TiV2P (space group I422) by ML-r2SCAN → predicted bandgap 0.00 eV
NbV$_3$Mo$_6$ (space group P$\bar{1}$, no. 2) by ML-r2SCAN → resistivity ρ at 300 K 10.1 μΩ-cm
Sr$_2$H$_3$Br (10$\bar{1}$0) surface (space group P$\bar{3}$m1, no. 164), from the bulk band edges by ML-HSE06 → ionisation energy 4.61 eV
SrSbO$_3$ (100) surface (space group Pm$\bar{3}$m, no. 221) by an ML model of the study of adsorption in HSE06+D4 (starting from r2SCAN's structures) → E$_{ads}$(H) from HSE06+D4 -0.67 eV
amorphous Sb55Ta35Sc10 oxynitride with 27% N by ML-r2SCAN (remark: a learned potential made the glass) → formation energy per atom (ΔE$_f$) -1.86 eV/atom
interface between Pt(001) and KBr(001) by ML-r2SCAN+rVV10 with HSE06 band edges → Schottky barrier Φ$_n$ 2.69 eV
SnS monolayer in contact with Mo(110) by ML-r2SCAN+rVV10 → unrelaxed interfacial cleavage energy 3.93 J m⁻²
Ni$_3$Sb$_2$ (space group Ibam, no. 72) by ML-r2SCAN → ħω_p 4.10 eV
sodium niobate–silver tantalate heterointerface on a (001) BiAl0.25Sc0.75O3 substrate by an ML model of a dielectric-dependent hybrid with spin–orbit coupling (remark: this method failed a lab check) → VBM of NaNbO$_3$ relative to AgTaO$_3$ -0.58 eV
Ti3AuN (space group Pm-3m, no. 221) by ML-r2SCAN → ħω_p 3.05 eV
Hf$_2$Si (space group I4/mcm, no. 140) by ML-PBEsol → modulus of rigidity 107 GPa
K$_2$YCaF$_8$ (space group Pmmm, no. 47) by ML-HSE06 → predicted bandgap 0.12 eV
K3Sc2UTe6 (space group C2/m, no. 12) by ML-r2SCAN+rVV10 (remark: without LO-TO splitting) → top zone-centre optical mode 205 1/cm
monolayer PtS2 on MoSi2(110) by ML-r2SCAN+rVV10 with HSE06 band edges (remark: this method failed a lab check) → Schottky barrier Φ$_n$ 1.01 eV
SrPt$_6$B$_4$ (space group P6/mmm, no. 191) by ML-r2SCAN → incompressibility 198 GPa
junction between CaTiO$_3$ and SrZr$_{0.25}$Ge$_{0.75}$O$_3$, (001) orientation, at the in-plane lattice constant of AgNbO$_3$ by an ML model of a dielectric-dependent hybrid with spin–orbit coupling (remark: this method failed a lab check) → VBM of CaTiO$_3$ relative to SrZr$_{0.25}$Ge$_{0.75}$O$_3$ 0.14 eV
Na3KSnO4 (space group P21/c), temperature: 300 by ML-r2SCAN → isotope-pure κ$_{ph}$ at T = 300 K, averaged over directions (BTE, r2SCAN) 1.61 W/(m·K)
SrGa$_4$Ge$_3$Te$_7$S$_5$ (space group Pmn2$_1$, no. 31) by ML-r2SCAN+rVV10 → hole effective mass m$_p$* 1.42 m_0
interface between Bi(0001) and MgTiO$_3$(0001) by ML-r2SCAN+rVV10 with HSE06 band edges → Schottky barrier Φ$_n$ 2.55 eV
interface between Pd(001) and TaB(111) by ML-r2SCAN+rVV10 (remark: this method failed a lab check) → work of separation 4.75 J m⁻²
PrCd6In4Au2 (space group P6/mmm) by ML-r2SCAN → resistivity ρ at 300 K 23.8 μΩ-cm
PdSi/O-terminated diamond(100) contact by ML-r2SCAN → specific interface energy γ$_i$ -1.92 J m⁻²
Sr$_2$CaBi$_2$ (10$\bar{1}$0) surface (space group P$\bar{3}$m1, no. 164), from the bulk band edges by ML-HSE06 → ionisation energy 2.72 eV
a-Si$_{0.63}$B$_{0.37}$O$_x$N$_y$ (N/(N+O) = 0.54) by ML-r2SCAN with HSE06's shift (remark: a learned potential made the glass; this method failed a lab check) → predicted optical gap E$_{opt}$ from Tauc extrapolation 4.94 eV